Machine-learning estimates, not calculations

tetragonal GeO₂, (Ga_{Ge} + Lu_{Ge}) complex by ML-estimated HSE06 hybrid DFT → E_b for neutral defects (isolated defects minus complex) 0.77 eV
theta-Al2O3 in C2/m, N on O's site next to interstitial C by ML-estimated HSE06 hybrid DFT → E_b for (N_{O}-Cᵢ)³⁺ from N_{O}⁺ + Cᵢ²⁺ (isolated defects minus complex) 1.13 eV
bixbyite In₂O₃ in Ia-3, (La_{In} + Mnᵢ) complex by ML-estimated HSE06 hybrid DFT → E_b for neutral defects (isolated defects minus complex) 0.15 eV
sphalerite ZnTe, (Sc_{Zn} + Beᵢ) complex by ML-estimated HSE06 hybrid DFT → E_b for (Sc_{Zn}-Beᵢ)³⁺ from Sc_{Zn}⁺ + Beᵢ²⁺ (isolated defects minus complex) -0.53 eV
wurtzite AlN in P63mc, Ca on Al's site next to P on Al's site by ML-estimated HSE06 hybrid DFT → E_b for (Ca_{Al}-P_{Al})⁺ from Ca_{Al}⁻ + P_{Al}²⁺ (isolated defects minus complex) 1.4 eV
4H-SiC, (As_{C} + S_{C}) complex by ML-predicted HSE06 hybrid DFT → E_b for (As_{C}-S_{C})⁰ from As_{C}⁺ + S_{C}⁰ + e⁻ (isolated defects minus complex) -0.01 eV
zinc-blende GaAs, (Cl_{As} + Liᵢ) complex by ML-HSE06 hybrid DFT → E_b for (Cl_{As}-Liᵢ)⁺ from Cl_{As}⁰ + Liᵢ⁺ (isolated defects minus complex) 0.28 eV
diamond (C), (Al_{C} + Nᵢ) complex by surrogate HSE06 hybrid DFT → E_b for (Al_{C}-Nᵢ)²⁻ from Al_{C}⁻ + Nᵢ⁻ (isolated defects minus complex) -0.14 eV
2H-WSe₂, (Ta_{W} + Ti_{W}) complex by ML-predicted HSE06 hybrid DFT → E_b for (Ta_{W}-Ti_{W})²⁻ from Ta_{W}⁻ + Ti_{W}⁻ (isolated defects minus complex) -0.51 eV
monoclinic ZrHfO₄ in Pc, (Se_{O} + Cᵢ) complex, modeled as an ordered alloy by ML-HSE06 hybrid DFT → E_b for (Se_{O}-Cᵢ)⁶⁺ from Se_{O}²⁺ + Cᵢ⁴⁺ (isolated defects minus complex) -0.74 eV
β-Si₃N₄, (Sc_{Si} + Te_{N}) complex by estimated HSE06 hybrid DFT → E_b for (Sc_{Si}-Te_{N})³⁺ from Sc_{Si}⁺ + Te_{N}²⁺ (isolated defects minus complex) 2.6 eV
HfO2 in Pca21, interstitial Hf next to interstitial Ni by surrogate HSE06 hybrid DFT → E_b for (Hfᵢ-Niᵢ)⁵⁺ from Hfᵢ⁴⁺ + Niᵢ⁺ (isolated defects minus complex) -0.66 eV